Rough figures, taken from calculations and perturbed at random

A Ta substitutional on Hf neighboring an Y substitutional on Hf in m-HfO2 was studied in approximate HSE06, where its (+/0) defect level above the top of the valence band equals 0.93 eV.
Within approximate HSE06, a S substitutional on C neighboring interstitial N in 4H-SiC (remark: N_i can rearrange into a lower defect) is found to have a complex binding energy for neutral pair from neutral constituents (isolated defects minus complex) of 1.28 eV.